Rough figures, taken from calculations and perturbed at random.

The approximate r2SCAN value of the lowest energy found at a separation of 4.81 Å relative to the nearest-neighbor pair (charge state +1) for a missing oxygen atom paired with a nitrogen dopant on an oxygen site (VO–NO) in m-hafnium oxide is 0.5 eV.
Estimated separation work for bilayer NiPS3 (remark: this method failed a lab check: work of separation) (approximate r2SCAN+rVV10): 0.24 J/m2.
The approximate r2SCAN prediction for the migration barrier ΔEm in all three dimensions (upper limit) of zirconium hopping between interstitial positions in wurtzite gallium nitride (net charge +4) (remark: In r2SCAN a form with the displaced host atom further from the guest, or the host further rearranged, lies up to 0.2 eV below the lowest compact form) is 1.99 eV.
Checked the approximate HSE06 binding energy of the complex for neutral pair from neutral constituents (energy released on pairing) for Zn on Ga's site next to Zn on Ga's site in beta-Ga2O3 (C2/m) and got 0.8 eV.
With approximate r2SCAN with hybrid band edges, the band offset VBM(GaN) − VBM(Mg0.6Sr0.4O0.61N0.26) for amorphous Mg0.6Sr0.4O0.61N0.26 deposited on GaN (remark: a learned potential made the glass) is about -1.15 eV.
As for an yttrium dopant on a zirconium site (YZr) in ordered Hf0.5Zr0.5O2 (Pc, ordered alloy structure), the (0/−) defect level above the top of the valence band with approximate r2SCAN comes out at about -0.3 eV.
Result for B_Si at the a-Ti0.50Si0.50/Si contact (sample 7, plane 1, site 3, neighbours: 4 Ti, 2 Si), approximate HSE06+SOC level, segregation energy ΔE_seg vs. bulk: -0.29 eV.
The short answer is that the approximate HSE06 binding energy of the complex for (N_O–H_i)^2- formed from N_O^- + H_i^- (energy released on pairing) for the hydrogen interstitial paired with a nitrogen dopant on an oxygen site (H_i–N_O) in ferroelectric orthorhombic hafnium oxide is -0.3 eV.
Property: (2−/3−) defect level above the top of the valence band; system: an oxygen divacancy (VO–VO) in hexagonal lanthanum oxide (P-3m1); approximate r2SCAN value: about 3.60 eV.
For ruthenium hopping between interstitial positions in bulk 2H-tungsten disulfide (net charge 0, unpaired electrons: 2), the approximate r2SCAN (0 0 1) in-plane migration barrier is 0.80 eV.
Going by approximate r2SCAN+rVV10 with HSE06 band edges, the band offset VBM(BiTeI) − VBM(GaTe) for a vertical GaTe/BiTeI heterostructure of monolayers (remark: this method failed a lab check: barrier for holes) should be about -0.51 eV.
Going by approximate HSE06+SOC, the band offset VBM(In0.25Al0.75P) − VBM(AlAs0.125P0.875) for the InxAl1−xP (x = 0.25)/AlAs1−xPx (x = 0.875) interface, pseudomorphic on GaAs(001) should be about 0.1 eV.
Method: approximate r2SCAN; property: max. ETS over solute jumps; structure: v_As-mediated Sb_As diffusion in zinc blende aluminum arsenide (singly positive) (remark: The lowest form's or the saddle's largest moves, in the smaller cell and then in HSE06, add up to over 0.8 Å, so HSE06's value is less sure); value: 2.1 eV.
In the case of MoTeS on ZrS2 (remark: this method failed a lab check: barrier for holes), the band offset VBM(ZrS2) − VBM(MoTeS) from approximate r2SCAN+rVV10 with HSE06 band edges is about -0.74 eV.
We report the approximate r2SCAN three-dimensional migration energy for calcium hopping between interstitial positions in zinc blende ZnSe (doubly positive) as 1.4 eV.
